Rough figures, taken from calculations and perturbed at random

According to approximate HSE06 hybrid DFT, Ti on Hf's site next to a vacancy of O in monoclinic HfO2 (space group P21/c) has a transition level ε(0/1-) measured from the VBM of 4.34 eV.
At the approximate HSE06 hybrid DFT level, the H_i–V_Si pair in 4H-carborundum (remark: v_Si–H_i can rearrange into a lower defect) shows a transition level ε(1-/2-) measured from the VBM of 2.5 eV.
At the approximate HSE06 hybrid DFT level, Ca on Ga's site next to a vacancy of O in β-Ga2O3 (space group C2/m) shows a transition level ε(2+/1+) measured from the VBM of -0.17 eV.